Surrogate-model predictions

compound; case; theory; binding energy (positive if they attract) (Al_Si(-1) + Li_i(+1) → Al_Si–Li_i(0)) [eV]
4H-SiC; first-neighbour pair formed by the Li interstitial and Al substituting for Si; ML-HSE06; 0.76